Learned estimates of DFT results for materials that may not exist.

Calculations on Li2CoO2 (space group P-3m1) with ML-r2SCAN+U shifted to the HSE06 gap yield a theoretical maximum power conversion efficiency of a 0.5 μm thick solar cell from direct absorption of 0.0 %.